Estimates, from a fitted model

# ML-estimated forbidden gap [eV]; ML-estimated characteristic Debye temperature [K]; ML-estimated volume per atom [Å³]
Ca2SiTe4 1.42, 179, 32
V2P2PbO11 2.30, 417, 12.6
Y0.2Sb1.8S3 1.53, 226, 24
ZnIn2Te3.59Se0.41 1.44, 183, 32
As0.78P0.22 0.38, 239, 22
BaGe2Se4 2.10, 184, 29
Rb2CePd3S6 (rubidium cerium palladium sulfide) 1.16, 205, 24
Ga1.8Mn0.2O3 (gallium manganese oxide) 4.08, 546, 10.7
K2NiC4N4 3.42, 241, 18.5
BaCdAs0.9Sb0.1F 1.46, 250, 24
SmFe2BiO6 (samarium iron bismuth oxide) 1.84, 396, 12.2
Cs2AgBi(FBr2)2 2.46, 147, 31
SrNd0.3Y1.7CuO5 2.28, 447, 13.3
Al3CrTe4 (aluminum chromium telluride) 1.48, 196, 29
CaTa0.92P0.08O2N 2.43, 491, 12.4
Cs2SnBr5.75I0.25 2.71, 116, 36